Predictions of a model fitted to DFT for real and hypothetical materials (not calculations):

amorphous silicon boron aluminum oxide (Si0.37B0.38Al0.25O1.685) by ML-r²SCAN (remark: a learned potential made the glass) -> ε(0) 4.31